| Formula | Space group | Case | Method | Remark | Result |
|---|---|---|---|---|---|
| Y2Mg3P4 | P2/m | hydrogen interstitial, in the growth that favours it most | ML-r²SCAN with HSE06 band edges | further charges may be stable | ΔHf (EF = E_VBM + Eg/2) 1.00 eV |
| RaPdO2 | Cmcm | native radium interstitial, in the growth that favours it most | ML-r²SCAN with HSE06 band edges | further charges may be stable | ΔHf (EF = E_VBM + Eg/2) 4.78 eV |
| Ca3Al2Si3O12 | Ia-3d | Fe on Al's site, in the growth that favours it most | ML-r²SCAN with HSE06 band edges | further charges may be stable | ΔHf (EF = E_VBM + Eg/2) 0.21 eV |
| Ag15B16BrO32 | P1 | hydrogen interstitial | an ML model of the study of a defect (r²SCAN, against HSE06's band edges) | further charges may be stable | E_f(defect) at EF = (EV + EC)/2 for the most favorable chemical potentials 1.00 eV |